Machine-learning estimates, not calculations

hafnon, HfSiO4, Nb replacing a Hf atom beside Ba replacing a Si atom by ML-HSE06 (remark: shallow levels aren't counted) => ε(+3/+2) referenced to the valence band edge 0.23 eV
cubic GaAs, Cl_As-N_As complex by surrogate HSE06 => binding energy of the neutral pair 0.38 eV